Machine-learning estimates, not calculations

At the ML-estimated HSE06 level, the Hf_O-Zr_Hf complex in monoclinic HfO2 shows a binding energy (positive if they attract) (Hf_O(-1) + Zr_Hf(0) → Hf_O–Zr_Hf(-1)) of 0.43 eV.